Surrogate-model predictions

| compound | method | remark | work of separation W_sep [J/m²] |
|---|---|---|---|
| L12 VRh3(110)/cubic ScSb(100) | ML-estimated r²SCAN+rVV10 | - | 2.93 |
| rhombohedral B13C2(0001)/monoclinic MoO2(100) | ML-estimated r²SCAN+rVV10 | - | 3.34 |
| Ir(001) bonded to anti-anatase-structured Mo2N(001) | ML-estimated r²SCAN+rVV10 | this method has passed no lab check, and failed one on pairs that react | 4.57 |
| cubic MgAu(110)/hexagonal InGaO3(10-12) | ML-estimated r²SCAN+rVV10 | this method failed a lab check: work of separation | 1.81 |
| Pnma Co2Si(101) on I4/mcm V5Si3(110) | ML-estimated r²SCAN+rVV10 | - | 5.21 |
| cubic ZrRh3(100)/β′-TaRu(101) | ML-estimated r²SCAN+rVV10 | - | 5.09 |
| I4/mcm Ni2B(101) on I4/mmm MoSi2(001) | ML-estimated r²SCAN+rVV10 | - | 4.45 |
| P63/mmc Ru(0001) on P4/nmm LaCuOSe(101) | ML-estimated r²SCAN+rVV10 | this method failed a lab check: work of separation | 1.99 |
| fluorite-type DyH2(110)/β′-NbRu(101) | ML-estimated r²SCAN+rVV10 | - | 2.53 |
| cubic ZrN(100)/tetragonal Mn2Au(103) | ML-estimated r²SCAN+rVV10 | - | 1.99 |
| tetragonal Ta2Si(112)/tetragonal ZrS(001) | ML-estimated r²SCAN+rVV10 | - | 1.92 |
| cubic Mo3Ge(110)/orthorhombic Fe3C(010) | ML-estimated r²SCAN+rVV10 | - | 4.98 |
| tetragonal Pd4Se(001)/hexagonal Nb5N6(10-10) | ML-estimated r²SCAN+rVV10 | - | 3.65 |
| α-Pt2Si(112)/rock-salt TbAs(100) | ML-estimated r²SCAN+rVV10 | - | 1.85 |
| α-Cr2O3(0001)/rhombohedral InF3(0001) | ML-estimated r²SCAN+rVV10 | - | 1.33 |
| fcc Ac(111)/hexagonal MoS2(0001) | ML-estimated r²SCAN+rVV10 | this method failed a lab check: work of separation | 1.36 |
| cubic Nb3Pt(110)/orthorhombic CaTiO3(100) | ML-estimated r²SCAN+rVV10 | this method failed a lab check: work of separation | 2.7 |
| tetragonal InBi(001)/tetragonal InGaSb2(100) [zincblende (110)] | ML-estimated r²SCAN+rVV10 | this method failed a lab check: work of separation | 0.42 |
| CsCl-type YbIn(110)/trigonal MgI2(0001) | ML-estimated r²SCAN+rVV10 | this method failed a lab check: work of separation | 0.35 |
| tetragonal Nb5Si3(110)/B20 PdGa(110) | ML-estimated r²SCAN+rVV10 | - | 3.69 |
| hexagonal AuSn(10-11)/cubic GaSb(100) | ML-estimated r²SCAN+rVV10 | this method failed a lab check: work of separation | 1.16 |
| orthorhombic LaRh(010)/trigonal SnSe2(0001) | ML-estimated r²SCAN+rVV10 | this method failed a lab check: work of separation | 2.32 |
| cubic MgPd(100)/orthorhombic Zr2Se(010) | ML-estimated r²SCAN+rVV10 | - | 3.03 |
| Pm-3m ScPt3(100) on Pnma BaBr2(001) | ML-estimated r²SCAN+rVV10 | this method failed a lab check: work of separation | 0.79 |